Predictions of a model fitted to DFT for materials that may not exist (not first-principles results):

Q: What does ML-r2SCAN+rVV10 give for an orthorhombic BiNb2S4(100) slab (space group Pmc21)?
A: The vacuum work function is 4.5 eV.

Task: estimate the ML-r2SCAN result for a tetragonal AuAg8(102) slab (space group I4/mmm).
Answer: vacuum work function 4.3 eV

Q: What does ML-r2SCAN give for a hexagonal ScZrGe2Al3(10-10) slab (space group P63mc)?
A: The vacuum work function is 3.9 eV.

Q: What does ML-LDA give for an orthorhombic SrCa2HfMg2Si3(312) slab (space group Cmcm)?
A: The vacuum work function is 3.3 eV.

Q: What does ML-r2SCAN give for the (103) surface of Rh2YO2 (space group I4/mmm)?
A: The vacuum work function is 4.1 eV.

Q: What does ML-r2SCAN+rVV10 give for a monoclinic Li2ScTe3(20-1) slab (space group C2/m)?
A: The vacuum work function is 5.1 eV.

Q: What does ML-r2SCAN give for a hexagonal V2PdN(10-12) slab (space group P63/mmc)?
A: The vacuum work function is 3.9 eV.

Task: estimate the ML-r2SCAN result for a hexagonal Zr5Sn3N(11-20) slab (space group P63/mcm).
Answer: vacuum work function 4.3 eV

Q: What does ML-r2SCAN give for the (103) surface of TlAg2Zn2 (space group I4/mmm)?
A: The vacuum work function is 4.1 eV.

Q: What does ML-r2SCAN+rVV10 give for a tetragonal TiSbTe(100) slab (space group P4/nmm)?
A: The vacuum work function is 4.7 eV.

Q: What does ML-r2SCAN give for a trigonal LaTmPdAu3(0001) slab (space group P3m1)?
A: The vacuum work function is 3.6 eV.

Q: What does ML-PBEsol give for a cubic ScMgPdAu(110) slab (space group F-43m)?
A: The vacuum work function is 3.9 eV.

Task: estimate the ML-r2SCAN result for an orthorhombic Ag3Sb(010) slab (space group Pmmn).
Answer: vacuum work function 4.4 eV

Q: What does ML-r2SCAN give for a cubic CaFe3(111) slab (space group Pm-3m)?
A: The vacuum work function is 3.0 eV.

Q: What does ML-r2SCAN give for the (111) surface of Zr3TaO (space group Pm-3m)?
A: The vacuum work function is 4.2 eV.

Q: What does ML-r2SCAN give for a monoclinic Sc3NiPd(011) slab (space group P21/m)?
A: The vacuum work function is 3.2 eV.

Task: estimate the ML-r2SCAN result for a triclinic Zr3Be12In3Co3Cu(10-1) slab (space group P1).
Answer: vacuum work function 4.1 eV

Task: estimate the ML-r2SCAN+rVV10 result for an orthorhombic La3Cu4Sb4(010) slab (space group Immm).
Answer: vacuum work function 3.7 eV

Task: estimate the ML-r2SCAN+rVV10 result for a monoclinic Bi3Te2S2(20-1) slab (space group C2/m).
Answer: vacuum work function 4.0 eV

Task: estimate the ML-r2SCAN+rVV10 result for a monoclinic Ti6Nb5(40-3) slab (space group C2/m).
Answer: vacuum work function 4.5 eV

Q: What does ML-r2SCAN give for the (001) surface of ZrCuGa (space group Pnma)?
A: The vacuum work function is 4.3 eV.

Task: estimate the ML-PBEsol result for the (105) surface of Zn2TiMoN4 (space group I4/mmm).
Answer: vacuum work function 4.2 eV

Q: What does ML-r2SCAN give for the (10-11) surface of HfZr2C3 (space group P-3m1)?
A: The vacuum work function is 3.3 eV.

Q: What does ML-r2SCAN give for an orthorhombic ScZn9Hg3Ir2(100) slab (space group Pnma)?
A: The vacuum work function is 4.3 eV.